Estimates, from a fitted model

# ML-estimated direct gap [electron volts]; ML-estimated volume per atom [Å³]; ML-estimated modulus of elasticity [GPa]
Ag2I5Sb 1.84 36.1 18.7
C2RuS3Se2 1.74 22.2 25.6
LaPS4 3.45 24.1 48.8
Ge0.75Sn0.25O2 (space group P42/mnm) 4.17 9.91 326
I2O8Zn (space group C2/m) 3.46 14.04 59
In2NiO4 2.60 12.01 159
Sr(CoO2)2 2.21 11.84 145
Ag2BiCl5 3.53 25.4 18.9
Ba0.4Sr0.6ZrN2 1.85 16.11 171
Ag2Se4SiZn (space group Pmn21) 2.33 23.8 48.0
Ga2Te3As4 1.22 27.2 55
Ga6Se7 2.11 24.4 50.0
ScCuTe2 (space group P3m1) 1.10 25.5 63
BaHoCuSe3 (space group Pnma) 2.09 25.5 69
Bi2Te2.75S0.25 0.18 33.1 48.0
Ge0.8Sn0.2S 1.47 21.7 47.1
RuS1.8048Se0.1152 1.69 14.90 298
CsSe 2.27 43.9 17.1
Rb3P (rubidium phosphide) 0.82 40.6 14.0
Eu3Na2S8Sn2 2.04 25.3 46.5
Nb0.049Cu3N0.931O0.05 1.54 13.50 108
CuIn4.85Y0.15S8 1.67 22.4 64